At the ML-r2SCAN+rVV10 level, glassy ZnWInO$_{x}$ (Zn:W:In = 53:28:19) (remark: a learned potential made the glass) shows a density of 6.31 g/cm³. At the ML-r2SCAN+rVV10 level, glassy TaWO$_{x}$ (Ta:W = 92:8) (remark: a learned potential made the glass) shows a density of 7.27 g/cm³. At the ML-r2SCAN+rVV10 level, amorphous Hf57Fe28Ti15 oxide (remark: a learned potential made the glass) shows a density of 7.75 g/cm³. At the ML-r2SCAN+rVV10 level, glassy Ge–P–Se–S (26 at.% Ge, 6 at.% P, 32 at.% Se and 36 at.% S) (remark: a learned potential made the glass) shows a density of 3.27 g/cm³. According to ML-r2SCAN+rVV10, amorphous S67Ge33 oxide (remark: a learned potential made the glass) has a density of 3.20 g/cm³. At the ML-r2SCAN+rVV10 level, glassy Sb–Se (22 at.% Sb and 78 at.% Se) (remark: a learned potential made the glass) shows a density of 4.83 g/cm³. At the ML-DFT (r2SCAN) level, melt-quenched amorphous Al–Ti–Nb (78 at.% Al, 12 at.% Ti and 10 at.% Nb) (remark: a learned potential made the glass) shows a density of 3.92 g/cm³. According to ML-r2SCAN+rVV10, amorphous Si59Pb41 oxide (remark: a learned potential made the glass) has a density of 5.09 g/cm³. At the ML-r2SCAN+rVV10 level, glassy Hf-Si-Al-O-N (cation ratio Hf:Si:Al = 52:27:21, N/(N+O) = 0.5) (remark: a learned potential made the glass) shows a density of 7.05 g/cm³. According to ML-r2SCAN+rVV10, glassy Ge–Se–S (37 at.% Ge, 57 at.% Se and 6 at.% S) (remark: a learned potential made the glass) has a density of 4.18 g/cm³. According to ML-r2SCAN+rVV10, glassy Ag–Ge–Te–Se (10 at.% Ag, 21 at.% Ge, 9 at.% Te and 60 at.% Se) (remark: a learned potential made the glass) has a density of 4.94 g/cm³. According to ML-r2SCAN+rVV10, amorphous B42Hf41Zr17 oxynitride with 38% N (remark: a learned potential made the glass) has a density of 6.47 g/cm³. According to ML-DFT (r2SCAN), amorphous Co73Hf11Nb16 (remark: a learned potential made the glass) has a density of 9.93 g/cm³. At the ML-r2SCAN+rVV10 level, glassy SiMgAlZnO$_{x}$ (Si:Mg:Al:Zn = 58:23:14:5) (remark: a learned potential made the glass) shows a density of 2.69 g/cm³. At the ML-r2SCAN+rVV10 level, glassy As–Sb–Se (24 at.% As, 25 at.% Sb and 51 at.% Se) (remark: a learned potential made the glass) shows a density of 4.97 g/cm³. According to ML-r2SCAN+rVV10, glassy Ta-O-N (N/(N+O) = 0.34) (remark: a learned potential made the glass) has a density of 8.59 g/cm³.